Estimated by a model fitted to DFT

{"compound": "Pm-3m BaMoO3(100) on Fm-3m ScSe(100)", "method": "ML-r²SCAN+rVV10", "interfacial work of separation [J/m2]": 1.78}